Estimated by a model fitted to DFT

When I4/mcm TiSb2(101) on P63/mmc Ta4AlC3(0001) is calculated with ML-predicted r2SCAN+rVV10, the W_sep is 3.28 J/m^2. When xenotime TbPO4(100) on a tetragonal HfO2(101) substrate is calculated with ML-predicted r2SCAN+rVV10, the W_sep is 1.61 J/m^2.